Approximate values from a learned model for materials that may not exist.

At the ML-r²SCAN+rVV10 level, the S–Ge antisite pair in Ge₂SeS in #123 (charge: 0) shows a formation energy of a pair of neighbouring anti-site defects of 1.58 eV.
At the ML-DFT (r2SCAN) level, the Cu–Si antisite pair in Cu₃Si (tricopper silicide) in #62 (charge: 0) shows a formation energy of a pair of neighbouring anti-site defects of 0.89 eV.
According to ML-DFT (r2SCAN), the Y–Ti antisite pair in Y₂TiO₅ in #62 (charge: 0) has a formation energy of a pair of neighbouring anti-site defects of 2.98 eV.
According to ML-DFT (r2SCAN), Si and Sc on each other's sites in Sc2Si in Pnma (charge: 0) has a formation energy of a pair of neighbouring anti-site defects of 3.47 eV.
At the ML-DFT (r2SCAN) level, the Hf–Ni antisite pair in HfNbNi₂ in #2 (charge: 0) shows a formation energy of a pair of neighbouring anti-site defects of 1.87 eV.
At the ML-DFT (r2SCAN) level, the Pa–Ba antisite pair in Ba₂LaPaO₆ in #225 (charge: 0) shows a formation energy of a pair of neighbouring anti-site defects of 4.09 eV.
According to ML-r²SCAN+rVV10, the Au–P antisite pair in Cs₂K₃AuP₂ in #194 (charge: 0) has a formation energy of a pair of neighbouring anti-site defects of 1.24 eV.
At the ML-DFT (r2SCAN) level, the Ir–W antisite pair in WIrAs₂ in #194 (charge: 0) shows a formation energy of a pair of neighbouring anti-site defects of 1.94 eV.
According to ML-DFT (r2SCAN), the Ni–Ag antisite pair in AgNiP₂ in #194 (charge: 0) has a formation energy of a pair of neighbouring anti-site defects of 1.28 eV.
At the ML-DFT (r2SCAN) level, the Ti–Nb antisite pair in Ti₄NbN₂ in #166 (charge: 0) shows a formation energy of a pair of neighbouring anti-site defects of -0.04 eV.
At the ML-DFT (r2SCAN) level, the Al–Ba antisite pair in Ba₃Al₂N₄ in #52 (charge: 0) shows a formation energy of a pair of neighbouring anti-site defects of 4.34 eV.
At the ML-DFT (r2SCAN) level, the Ir–Ni antisite pair in NiIr₃ in #221 (charge: 0) shows a formation energy of a pair of neighbouring anti-site defects of 0.14 eV.
At the ML-DFT (r2SCAN) level, the Ra–Cd antisite pair in Ra₂CdAs₂ in #36 (charge: 0) shows a formation energy of a pair of neighbouring anti-site defects of 1.98 eV.
According to ML-DFT (r2SCAN), the Ru–Pt antisite pair in V₆Ru₅Pt in #2 (charge: 0) has a formation energy of a pair of neighbouring anti-site defects of -0.19 eV.
At the ML-DFT (r2SCAN) level, the Rh–Ga antisite pair in Ga₃RhO₆ in #148 (charge: 0) shows a formation energy of a pair of neighbouring anti-site defects of 0.55 eV.
According to ML-DFT (r2SCAN), the Rh–Mg antisite pair in MgRh₆P₄ in #187 (charge: 0) has a formation energy of a pair of neighbouring anti-site defects of 2.26 eV.
At the ML-DFT (r2SCAN) level, the Ba–Pa antisite pair in Ba₂Pa₂O₇ in #36 (charge: 0) shows a formation energy of a pair of neighbouring anti-site defects of 2.88 eV.
According to ML-DFT (r2SCAN), the Cu–Mo antisite pair in CuMoO₄ (cupric molybdate) in #13 (charge: 0) has a formation energy of a pair of neighbouring anti-site defects of 3.12 eV.
According to ML-DFT (r2SCAN), S and Al on each other's sites in RbAl(SO4)2 in P-3m1 (charge: 0) has a formation energy of a pair of neighbouring anti-site defects of 4.62 eV.
According to ML-DFT (r2SCAN), the Sm–Ge antisite pair in Sm₂Zr₃Ge₄ in #14 (charge: 0) has a formation energy of a pair of neighbouring anti-site defects of 4.15 eV.
According to ML-DFT (r2SCAN), Ag and Ti on each other's sites in Hf8Ti5Ag24Pd2 in P3 (charge: 0) has a formation energy of a pair of neighbouring anti-site defects of 0.34 eV.
At the ML-DFT (r2SCAN) level, the Pt–Ga antisite pair in Ga₃Pt₅ in #123 (charge: 0) shows a formation energy of a pair of neighbouring anti-site defects of 1.12 eV.
According to ML-r²SCAN+U, the Fe–Zn antisite pair in Fe₂Zn₄I₁₃ in #14 (charge: 0) has a formation energy of a pair of neighbouring anti-site defects of 0.32 eV.
According to ML-DFT (r2SCAN), the Mg–Zr antisite pair in MgZr(BO₃)₂ in #148 (charge: 0) has a formation energy of a pair of neighbouring anti-site defects of 1.18 eV.